Estimated by a model fitted to DFT

At the ML-estimated r²SCAN+rVV10 level, cubic VN(100) deposited on tetragonal Mn₂Au(103) shows a work of separation W_sep of 2.29 J m⁻².
According to ML-estimated r²SCAN+rVV10, monoclinic TiO(201̄) deposited on orthorhombic YGe₃(010) has a work of separation W_sep of 2.38 J m⁻².
At the ML-estimated r²SCAN+rVV10 level, Imm2 Cu2SnTe3(010) on C2/m TiO(20-1) shows a work of separation W_sep of 1.57 J m⁻².
According to ML-estimated r²SCAN+rVV10, cubic ZrMo₂(100) deposited on rhombohedral RbLaO₂(0001) (remark: this method failed a lab check: work of separation) has a work of separation W_sep of 0.46 J m⁻².
According to ML-estimated r²SCAN+rVV10, cubic Ca(100) deposited on tetragonal AgLaOS(001) (remark: this method failed a lab check: work of separation) has a work of separation W_sep of 2.77 J m⁻².
At the ML-estimated r²SCAN+rVV10 level, hexagonal Hf(101̄1) deposited on cubic ZnSe(100) (remark: this method failed a lab check: work of separation) shows a work of separation W_sep of 2.34 J m⁻².
According to ML-estimated r²SCAN+rVV10, tetragonal Ta₂Ni(101) deposited on hexagonal CoSn(202̄1) has a work of separation W_sep of 3.97 J m⁻².
According to ML-estimated r²SCAN+rVV10, trigonal PtSe₂(0001) deposited on tetragonal CuPN₂(110) (remark: this method failed a lab check: work of separation) has a work of separation W_sep of 0.61 J m⁻².
According to ML-estimated r²SCAN+rVV10, Pm-3m Pd3Sn(100) on Pm-3n W(100) has a work of separation W_sep of 4.84 J m⁻².
According to ML-estimated r²SCAN+rVV10, cubic Ti₃AlC(100) deposited on cubic HoRh(111) has a work of separation W_sep of 3.47 J m⁻².
According to ML-estimated r²SCAN+rVV10, trigonal Ta₂N(112̄1̄) deposited on tetragonal CrO₂(100) has a work of separation W_sep of 3.49 J m⁻².
At the ML-estimated r²SCAN+rVV10 level, hexagonal Sr(101̄1) deposited on cubic Li(110) shows a work of separation W_sep of 0.81 J m⁻².
At the ML-estimated r²SCAN+rVV10 level, tetragonal In(001) deposited on orthorhombic Rb₂Se₃(110) (remark: this method failed a lab check: work of separation) shows a work of separation W_sep of 0.44 J m⁻².
At the ML-estimated r²SCAN+rVV10 level, cubic Co(111) deposited on hexagonal Ti₃AlC₂(0001) shows a work of separation W_sep of 4.85 J m⁻².
According to ML-estimated r²SCAN+rVV10, hexagonal MoP(101̄0) deposited on orthorhombic LaScO₃(001) (remark: this method failed a lab check: work of separation) has a work of separation W_sep of 1.36 J m⁻².
At the ML-estimated r²SCAN+rVV10 level, P21/m NbSe3(001) on Cmcm Al2TiO5(010) (remark: this method failed a lab check: work of separation) shows a work of separation W_sep of 0.68 J m⁻².
At the ML-estimated r²SCAN+rVV10 level, I-42m Ag2BaGeS4(001) on Fm-3m PbTe(110) shows a work of separation W_sep of 0.5 J m⁻².
According to ML-estimated r²SCAN+rVV10, rhombohedral KSmS₂(0001) deposited on rhombohedral KTbS₂(0001) has a work of separation W_sep of 1.23 J m⁻².
At the ML-estimated r²SCAN+rVV10 level, P63/mmc Ti3AlC2(0001) on P63/mcm Hf5Si3(0001) shows a work of separation W_sep of 4.23 J m⁻².
At the ML-estimated r²SCAN+rVV10 level, tetragonal WSi₂(110) deposited on cubic Co₂FeSi(111) shows a work of separation W_sep of 4.61 J m⁻².
At the ML-estimated r²SCAN+rVV10 level, rhombohedral KDyS₂(101̄4) deposited on cubic VFeSb(110) shows a work of separation W_sep of 1.01 J m⁻².
At the ML-estimated r²SCAN+rVV10 level, cubic YSe(100) deposited on trigonal CaMg₂Bi₂(0001) (remark: this method failed a lab check: work of separation) shows a work of separation W_sep of 0.74 J m⁻².
At the ML-estimated r²SCAN+rVV10 level, cubic LaZn(111) deposited on cubic YMg(110) shows a work of separation W_sep of 1.86 J m⁻².
At the ML-estimated r²SCAN+rVV10 level, I4/mmm In(001) on P3121 BeF2(10-11) (remark: this method failed a lab check: work of separation) shows a work of separation W_sep of 0.43 J m⁻².
According to ML-estimated r²SCAN+rVV10, cubic Ta(100) deposited on cubic YMg(100) has a work of separation W_sep of 2.58 J m⁻².
According to ML-estimated r²SCAN+rVV10, P6/mmm LaGa2(10-12) on P63/mmc NbSe2(0001) has a work of separation W_sep of 1.6 J m⁻².
At the ML-estimated r²SCAN+rVV10 level, P-3m1 TiTe2(0001) on P42/mnm MoO2(100) shows a work of separation W_sep of 0.34 J m⁻².
At the ML-estimated r²SCAN+rVV10 level, cubic CuAu₃(110) deposited on rhombohedral Ba₃As₂O₈(0001) (remark: this method failed a lab check: work of separation) shows a work of separation W_sep of 0.71 J m⁻².
According to ML-estimated r²SCAN+rVV10, tetragonal HfH₂(112) deposited on cubic Nb(100) has a work of separation W_sep of 3.49 J m⁻².
According to ML-estimated r²SCAN+rVV10, P-6m2 MoP(10-11) on Cmcm TlI(010) (remark: this method failed a lab check: work of separation) has a work of separation W_sep of 0.88 J m⁻².
According to ML-estimated r²SCAN+rVV10, cubic LaPb₃(111) deposited on cubic V₃Sn(111) has a work of separation W_sep of 2.39 J m⁻².
At the ML-estimated r²SCAN+rVV10 level, hexagonal PtSn(101̄1) deposited on hexagonal TiB₂(101̄2) shows a work of separation W_sep of 3.35 J m⁻².